(10-2) diantimony trisulfide surface (No. 11) by ML-r2SCAN+rVV10 => E_surf 0.21 J/m²
B9C2N9 (Pm), (001) surface, from the bulk band edges by ML-HSE06 => ionization energy 6.44 eV
Sr8InGa7S20 (No. 57) by ML-r²SCAN => CBM effective mass 0.60 m_e
Ti2ZnCN2 (No. 97) by ML-r²SCAN => optical dielectric constant calculated with r2SCAN 14.9